Calculated results with some random noise added

HfO2 (space group P21/c), S migration by the vacancy mechanism, monoclinic, on O's site, paired with a vacancy of O, charge 0
functional: approximate r2SCAN
migration energy in the (1 0 0) plane: 3.3 eV